CaB8O11(OH)4 [P21, #4] / ML-r²SCAN / predicted min. direct gap 6.52 eV
RhTaS4 [P-1, #2] / ML-rev-vdW-DF2 / predicted min. direct gap 0.48 eV
AlInS2O [Pnma, #62] / ML-r²SCAN / predicted min. direct gap 2.40 eV
Mg2ZnTe2S [Pbca, #61] / ML-HSEsol / predicted min. direct gap 3.07 eV
SrHg3F8 [Pm-3m, #221] / ML-r²SCAN / predicted min. direct gap 2.15 eV
Ra6ThO8 [Fm-3m, #225] / ML-HSE / predicted min. direct gap 3.54 eV
CuTcN4 [Fd-3m, #227] / ML-r2SCAN+U / predicted min. direct gap 0.77 eV
Mg2Se3O8 [C2/c, #15] / ML-HSE / predicted min. direct gap 5.44 eV
CdZnTeS [I212121, #24] / ML-HSE / predicted min. direct gap 1.70 eV
Tl3CeAs2S6 [C2/m, #12] / ML-HSE / predicted min. direct gap 1.62 eV
RbH4Cl3 [Pmmn] / ML-HSE / predicted min. direct gap 7.09 eV
Ti3Pt4Sn4 [I-42m, #121] / ML-r²SCAN / predicted min. direct gap 1.11 eV
LiFeRh2O5 [Cmc21, #36] / ML-r2SCAN+U+rVV10 / predicted min. direct gap 1.27 eV
Ca3P4 [Fdd2, #43] / ML-r2SCAN+rVV10 / predicted min. direct gap 1.19 eV
Cs2Ba3OsO6 [P21/m, #11] / ML-r²SCAN / predicted min. direct gap 0.54 eV
TeMoO6 [R3m, #160] / ML-r²SCAN / predicted min. direct gap 2.39 eV
CaZrGeO5 [P-1, #2] / ML-HSE / predicted min. direct gap 5.70 eV
TiSi3H6O5 [P-1] / ML-r²SCAN / predicted min. direct gap 3.84 eV
Ag2Ga2Po3Se [C2, #5] / ML-HSE / predicted min. direct gap 0.41 eV
C15H14O4Se [P-1, #2] / ML-r2SCAN+rVV10 / predicted min. direct gap 3.21 eV
Ca2Ac3N3H4 [I4/mmm, #139] / ML-HSE / predicted min. direct gap 1.36 eV
VUO4 [P21/c, #14] / ML-r2SCAN+U+rVV10 / predicted min. direct gap 0.79 eV
K2BaCaBi2F12 [R-3c] / ML-HSE / predicted min. direct gap 6.34 eV
SrLaRhS4 [R3m] / ML-r²SCAN / predicted min. direct gap 1.01 eV